Surrogate-model predictions

compound & method & remark & result \\
\hline
R-3 CaSnO3(0001) deposited on Fd-3m Si(110) & surrogate r²SCAN+rVV10 & - & work per unit area to separate the interface into two free surfaces 0.45 J/m^2 \\
Pm-3m YB6(110) deposited on Im-3m Nb(100) & surrogate r²SCAN+rVV10 & - & work per unit area to separate the interface into two free surfaces 4.53 J/m^2 \\
Re(0001) in contact with BaO(001) (rock salt structure) & surrogate r²SCAN+rVV10 & this method failed a lab check: a work of adhesion's change between two substrates & reversible work per unit area to separate the interface into two free surfaces 1.18 J/m^2 \\
P4_132 Mo3Al2C(100) deposited on P4_12_12 Ti5Si4(001) & surrogate r²SCAN+rVV10 & - & work per unit area to separate the interface into two free surfaces 4.94 J/m^2 \\
P6/mmm TiB2(10-11) deposited on Pm-3m CsAu(110) & surrogate r²SCAN+rVV10 & this method failed a lab check: work of separation & work per unit area to separate the interface into two free surfaces 1.07 J/m^2 \\
Cmcm NiB(110) deposited on Cmcm CaAg(001) & surrogate r²SCAN+rVV10 & - & work per unit area to separate the interface into two free surfaces 2.66 J/m^2 \\
Sc(0001) in contact with W-terminated W2B(001) (CuAl2 structure) & surrogate r²SCAN+rVV10 & this method has passed no lab check, and failed one on pairs that react & reversible work per unit area to separate the interface into two free surfaces 4.54 J/m^2 \\
P6_3/mmc NiSb(0001) deposited on I4/mmm Bi2O2Te(101) & surrogate r²SCAN+rVV10 & this method failed a lab check: work of separation & work per unit area to separate the interface into two free surfaces 1.71 J/m^2 \\
P3_121 Te(10-10) deposited on I-42d ZnGeP2(110) & surrogate r²SCAN+rVV10 & - & work per unit area to separate the interface into two free surfaces 0.55 J/m^2 \\
P6_3/mmc Zr(0001) deposited on P-6m2 MoC(11-20) & surrogate r²SCAN+rVV10 & - & work per unit area to separate the interface into two free surfaces 4.75 J/m^2 \\
Pm-3m ErMg(111) deposited on Fm-3m CeO2(110) & surrogate r²SCAN+rVV10 & this method failed a lab check: work of separation & work per unit area to separate the interface into two free surfaces 2.55 J/m^2 \\
Fm-3m NbN(100) deposited on Pm-3m TmIn3(110) & surrogate r²SCAN+rVV10 & - & work per unit area to separate the interface into two free surfaces 1.63 J/m^2 \\
P6_3mc CdS(0001)B deposited on F-43m GaAs(111)A & surrogate r²SCAN+rVV10 & - & work per unit area to separate the interface into two free surfaces 1.69 J/m^2 \\
Nb(110) in contact with ScN(001) (rock salt structure) & surrogate r²SCAN+rVV10 & this method failed its lab check & reversible work per unit area to separate the interface into two free surfaces 2.14 J/m^2 \\
P63/mmc NbSe2(0001) on P3112 V6C5(0001) & surrogate r²SCAN+rVV10 & - & work per unit area to separate the interface into two free surfaces 1.12 J/m^2 \\
Fm-3m Cu(111) deposited on Fm-3m Rh(110) & surrogate r²SCAN+rVV10 & - & work per unit area to separate the interface into two free surfaces 3.82 J/m^2 \\
Amm2 BaTiO3(010) deposited on Fm-3m RbF(100) & surrogate r²SCAN+rVV10 & - & work per unit area to separate the interface into two free surfaces 0.68 J/m^2 \\
Pm-3m ThRh3(100) on Fdd2 PtF4(100) & surrogate r²SCAN+rVV10 & this method failed a lab check: work of separation & work per unit area to separate the interface into two free surfaces 4.74 J/m^2 \\
Co(0001) in contact with Ti-terminated Ti5Si3(10−11) (Mn5Si3 structure) & surrogate r²SCAN+rVV10 & this method has passed no lab check, and failed one on pairs that react & reversible work per unit area to separate the interface into two free surfaces 4.05 J/m^2 \\
I4/mcm BaTe2(112) deposited on Pnma SnS(100) & surrogate r²SCAN+rVV10 & - & work per unit area to separate the interface into two free surfaces 0.41 J/m^2 \\
P-6m2 TaN(11-20) deposited on Fddd TiGe2(001) & surrogate r²SCAN+rVV10 & - & work per unit area to separate the interface into two free surfaces 3.29 J/m^2 \\
Fm-3m Co2MnSi(110) deposited on Pm-3m PaIr3(100) & surrogate r²SCAN+rVV10 & - & work per unit area to separate the interface into two free surfaces 4.51 J/m^2 \\
Pnma NiGe(001) deposited on I4_1/amd SrCu2O2(100) & surrogate r²SCAN+rVV10 & this method failed a lab check: work of separation & work per unit area to separate the interface into two free surfaces 1.58 J/m^2 \\
Pm-3m NdCd(110) deposited on Pnma BaCO3(001) & surrogate r²SCAN+rVV10 & this method failed a lab check: work of separation & work per unit area to separate the interface into two free surfaces 0.89 J/m^2 \\
P6_3/mmc Cd(10-10) deposited on Pnma SrHfO3(001) & surrogate r²SCAN+rVV10 & this method failed a lab check: work of separation & work per unit area to separate the interface into two free surfaces 0.65 J/m^2 \\
I-4 Ni3P(100) deposited on P4/mbm Nb3B2(110) & surrogate r²SCAN+rVV10 & - & work per unit area to separate the interface into two free surfaces 4.67 J/m^2 \\
Pm-3m SrHg(100) on R-3m CdCl2(0001) & surrogate r²SCAN+rVV10 & this method failed a lab check: work of separation & work per unit area to separate the interface into two free surfaces 1.22 J/m^2 \\
Fm-3m DyH2(111) deposited on Pm-3m HoMg(100) & surrogate r²SCAN+rVV10 & - & work per unit area to separate the interface into two free surfaces 1.51 J/m^2 \\
Sr(001) in contact with B-terminated ReB2(0001) (rhenium diboride structure) & surrogate r²SCAN+rVV10 & this method has passed no lab check, and failed one on pairs that react & reversible work per unit area to separate the interface into two free surfaces 2.2 J/m^2 \\
P6_3/mmc PtSn(10-11) deposited on Pnma ThSe2(100) & surrogate r²SCAN+rVV10 & this method failed a lab check: work of separation & work per unit area to separate the interface into two free surfaces 1.16 J/m^2 \\
Pm-3m ScAl3(110) on R-3 CaPtF6(01-12) & surrogate r²SCAN+rVV10 & this method failed a lab check: work of separation & work per unit area to separate the interface into two free surfaces 4.47 J/m^2 \\
P6_3/mmc C(0001) deposited on R-3c TeO3(0001) & surrogate r²SCAN+rVV10 & this method failed a lab check: work of separation & work per unit area to separate the interface into two free surfaces 0.38 J/m^2 \\